# Estimates from a network trained on simulations for known or invented materials (not first-principles results)

Formula; Symmetry; Case; Theory; Remark; Result
Pr2Hf2Fe9Pt8; P2/m; -; ML-DFT (r2SCAN); 4f moments left out; energy gain of the FM state over the most stable alternative spin configuration 6 meV per magnetic atom
LiCo2Al; I4/mmm; -; ML-DFT (r2SCAN); -; wavelength at the reflectance minimum 536 nm
SbF2; P42/mnm; -; ML-DFT (r2SCAN); -; smallest principal plasma frequency 1.59 eV
Tm2Ti2O5S2; I4/mmm; at 300 K; ML-DFT (r2SCAN); -; median relaxation time of heat-carrying phonons 10.5 ps